# Output of a DFT surrogate

## TiAl(101) on MgGa2O4(001) (spinel structure)
ML-r2SCAN+rVV10 results
spacing: 1.61 Å

## TaC (110) covered by In (101)
ML-r2SCAN+rVV10 results
spacing: 2.24 Å

## BaSO₄ (001) covered by Na (110)
ML-r2SCAN+rVV10 results
spacing: 2.05 Å

## Au(001) on MgSiN2(100) (β-NaFeO2 structure)
ML-r2SCAN+rVV10 results
spacing: 2.11 Å

## SnO (001) covered by CuPd (110)
ML-r2SCAN+rVV10 results
spacing: 2.18 Å

## Ni₂Si (210) covered by Ru (0001)
ML-r2SCAN+rVV10 results
spacing: 1.84 Å

## NiSi (210) covered by Al₃Sc (111)
ML-r2SCAN+rVV10 results
spacing: 1.77 Å

## Ti-ended Ti₃AlC₂ (0001) covered by Na (110)
ML-r2SCAN+rVV10 results
spacing: 3.00 Å

## BiOCl (001) covered by CuAu (101)
ML-r2SCAN+rVV10 results
spacing: 2.81 Å

## Ta₃N₅ (011) covered by Al₃Sc (111)
ML-r2SCAN+rVV10 results
spacing: 1.13 Å

## Sb(0001) on Al2O3(11−20) (corundum structure)
ML-r2SCAN+rVV10 results
spacing: 2.53 Å

## Sr-ended SrHfO₃ (010) covered by Sr (111)
ML-r2SCAN+rVV10 results
spacing: 2.60 Å